Machine-learning estimates, not calculations

Pm-3m ThRh3(111) on P-6m2 NbN(10-11) / ML-predicted r2SCAN+rVV10 / work of interfacial separation 3.85 J m-2
Hf₃Si₂ (100) [P4/mbm] on top of ZnAl₂O₄ (100) [Fd3̄m] / ML-predicted r2SCAN+rVV10 (remark: this method failed a lab check: work of separation) / work of interfacial separation 2.83 J m-2
BAs (110) [F4̄3m] on top of SrY₂O₄ (001) [Pnma] / ML-predicted r2SCAN+rVV10 / work of interfacial separation 1.55 J m-2
P63/mcm Ta5N6(0001) on Pm-3m LaZn(110) / ML-predicted r2SCAN+rVV10 / work of interfacial separation 2.53 J m-2
PdAs₂ (100) [Pa3̄] on top of Ta₂B (001) [I4/mcm] / ML-predicted r2SCAN+rVV10 / work of interfacial separation 3.79 J m-2
Pd (110) [Fm3̄m] on top of Nb (110) [Im3̄m] / ML-predicted r2SCAN+rVV10 / work of interfacial separation 5.09 J m-2
MoC (112̄0) [P6̄m2] on top of Nb₃Sn (111) [Pm3̄n] / ML-predicted r2SCAN+rVV10 / work of interfacial separation 4.09 J m-2
Fm-3m Rh(100) on Pm-3m RuAl(110) / ML-predicted r2SCAN+rVV10 / work of interfacial separation 4.86 J m-2